Surrogate-model predictions

- β-Ga2O3 (space group C2/m), I_O-V_O pair: surrogate HSE06 (remark: shallow levels aren't counted) +3/+1 level, VBM-referenced 2.51 eV
- diamond cubic Si, Zn_Si-Mn_i pair: ML-HSE06 (remark: shallow levels aren't counted) ε(+1/0) referenced to the valence band edge 0.43 eV
- monoclinic HfO2 (space group P21/c), Li on Hf's site next to interstitial Mn: estimated HSE06 (remark: shallow levels aren't counted) transition level above valence band (+3/+2) 0.9 eV
- CaF2 (space group Fm-3m), one Mg atom in place of a host Ca atom adjacent to Cl at a site normally held by F: surrogate HSE06 (remark: shallow levels aren't counted) transition level above valence band (+2/+1) 1.19 eV
- 2H-WS2, vacancy of S next to interstitial O: estimated HSE06 (remark: shallow levels aren't counted) transition level above valence band (-1/-2) 1.49 eV
- monoclinic ZrO2, Be_Zr substitution beside an Al_Zr substitution: surrogate HSE06 (remark: shallow levels aren't counted) position of the -1/-3 level above the VBM 1.91 eV
- cubic Y2O3 (space group Ia-3), Be_Y substitutional defect adjacent to an extra Cu atom between lattice sites: estimated HSE06 (remark: shallow levels aren't counted) +2/+1 charge-state transition energy above the VBM 0.98 eV
- fluorite CeO2, Cu interstitial and a single Nb atom replacing Ce side by side: ML-predicted HSE06 (remark: shallow levels aren't counted) 0/-1 level, VBM-referenced 3.46 eV
- periclase (MgO), nearest-neighbor pair of Ti in place of one Mg atom and substitutional Cd on the Mg sublattice: surrogate HSE06 (remark: shallow levels aren't counted) transition level for +1/0 relative to the VBM 4.95 eV
- h-boron nitride, substitutional titanium on the boron site complexed with vanadium at an interstitial site: ML-HSE06 (remark: shallow levels aren't counted) (0/-) charge transition level above the VBM 5.1 eV
- wurtzite ZnO, Y-on-Zn substitution and substitutional Cu on the Zn site on neighbouring sites: ML-predicted HSE06 (remark: shallow levels aren't counted) transition level above valence band (+1/0) 2.23 eV
- theta-Al2O3 (space group C2/m), F on O's site next to interstitial O: estimated HSE06 (remark: shallow levels aren't counted) location of ε(+2/+1) above the valence band edge 0.25 eV